Estimated by a model fitted to DFT

With ML-r2SCAN+rVV10, we obtain for P4/nmm SrHCl(001) on I41/amd HfSiO4(110) an ideal work of separation of 0.28 J m⁻². Calculations on hexagonal BaAg5(0001)/hexagonal Cr2AlC(0001) with ML-r2SCAN+rVV10 yield an ideal work of separation of 3 J m⁻². With ML-r2SCAN+rVV10, we obtain for P-3m1 Ta2C(01-11) on Pbcn Mo2C(111) an ideal work of separation of 4.15 J m⁻². Calculations on Pm-3m ThRh3(100) on Pnma SrZrO3(010) with ML-r2SCAN+rVV10 (remark: this method failed a lab check: work of separation) yield an ideal work of separation of 2.42 J m⁻². Calculations on P6222 TaGe2(10-11) on R-3 MnTiO3(01-12) with ML-r2SCAN+rVV10 (remark: this method failed a lab check: work of separation) yield an ideal work of separation of 1.46 J m⁻². With ML-r2SCAN+rVV10, we obtain for the ZnWO4(010) (wolframite structure)–RuAl(110) interface (remark: this method failed a lab check: a work of adhesion's change between two substrates) an ideal work of separation of 1.19 J m⁻². With ML-r2SCAN+rVV10, we obtain for the YB6(111) (calcium hexaboride structure)–Y(0001) interface (remark: this method has passed no lab check, and failed one on pairs that react) an ideal work of separation of 2.48 J m⁻². With ML-r2SCAN+rVV10, we obtain for I41/amd Zr9S2(101) on R-3m Sr2NI(10-14) (remark: this method failed a lab check: work of separation) an ideal work of separation of 1.37 J m⁻². With ML-r2SCAN+rVV10, we obtain for orthorhombic YGe3(001)/α-Pt2Si(101) an ideal work of separation of 2.68 J m⁻². With ML-r2SCAN+rVV10, we obtain for cubic Ca(100)/bcc Mo(100) an ideal work of separation of 1.85 J m⁻². With ML-r2SCAN+rVV10, we obtain for cubic ScAs(100)/monoclinic CoGe(001) an ideal work of separation of 2.54 J m⁻². With ML-r2SCAN+rVV10, we obtain for orthorhombic Si2N2O(100)/perovskite YScO3(110) an ideal work of separation of 3 J m⁻². Calculations on P21/m HfTe3(001) on P4mm BaTiO3(110) with ML-r2SCAN+rVV10 (remark: this method failed a lab check: work of separation) yield an ideal work of separation of 0.45 J m⁻². Calculations on I4/mcm W2B(101) on Pnma SrNbO3(010) with ML-r2SCAN+rVV10 yield an ideal work of separation of 3.5 J m⁻². With ML-r2SCAN+rVV10, we obtain for P-421m AgYTe2(100) on I41/amd CaCrO4(101) an ideal work of separation of 0.54 J m⁻². Calculations on cubic LaPt2(110)/orthorhombic PtSi(101) with ML-r2SCAN+rVV10 yield an ideal work of separation of 3.11 J m⁻². Calculations on L21 Co2FeGa(111)/cubic RuSi(100) with ML-r2SCAN+rVV10 (remark: this method failed a lab check: work of separation) yield an ideal work of separation of 4.79 J m⁻². Calculations on TaN(10-11) (P-62m)/cubic HfO2(111) with ML-r2SCAN+rVV10 (remark: this method failed a lab check: work of separation) yield an ideal work of separation of 1.98 J m⁻². Calculations on α-ThSiO4(110)/wurtzite-stannite Cu2MgSiSe4(110) with ML-r2SCAN+rVV10 yield an ideal work of separation of 0.83 J m⁻². With ML-r2SCAN+rVV10, we obtain for P4/nmm BiOBr(001) on R-3m NaRhO2(10-14) an ideal work of separation of 0.5 J m⁻². Calculations on cubic CoAl(100)/cubic LiCl(100) with ML-r2SCAN+rVV10 (remark: this method failed a lab check: work of separation) yield an ideal work of separation of 1.12 J m⁻². With ML-r2SCAN+rVV10, we obtain for L12 VRh3(110)/bcc Ra(100) an ideal work of separation of 2.54 J m⁻². With ML-r2SCAN+rVV10, we obtain for cubic ZnGa2O4(111)/monoclinic InGa3N4(010) [wurtzite (11-20)] an ideal work of separation of 2.12 J m⁻². Calculations on the N-terminated Ta2N(0001) (ε-Fe2N structure)–Pt3Sn(111) interface with ML-r2SCAN+rVV10 (remark: this method has passed no lab check, and failed one on pairs that react) yield an ideal work of separation of 2.32 J m⁻². Calculations on Pnma GeS(100) on P42/nmc HfO2(001) with ML-r2SCAN+rVV10 yield an ideal work of separation of 0.36 J m⁻². With ML-r2SCAN+rVV10, we obtain for P63/mmc GaS(0001) on Fddd Ag2SeO4(001) an ideal work of separation of 0.36 J m⁻². Calculations on I41md NbAs(001) on R-3m CuRhO2(01-12) with ML-r2SCAN+rVV10 (remark: this method failed a lab check: work of separation) yield an ideal work of separation of 3.79 J m⁻². Calculations on hcp Er(0001)/TaN(10-10) (P-6m2) with ML-r2SCAN+rVV10 yield an ideal work of separation of 3.61 J m⁻². With ML-r2SCAN+rVV10, we obtain for cubic Co2MnSi(110)/rhombohedral Bi(0001) an ideal work of separation of 1.3 J m⁻². With ML-r2SCAN+rVV10, we obtain for the C-terminated W2C(110) (ζ-Fe2N structure)–NiAl(110) interface (remark: this method has passed no lab check, and failed one on pairs that react) an ideal work of separation of 2.6 J m⁻². Calculations on P42/mnm MoO2(100) on P63/mmc Co(0001) with ML-r2SCAN+rVV10 yield an ideal work of separation of 1.91 J m⁻². Calculations on P6/mmm AlB2(10-12) on I-42d AgGaTe2(110) with ML-r2SCAN+rVV10 (remark: this method failed a lab check: work of separation) yield an ideal work of separation of 0.97 J m⁻².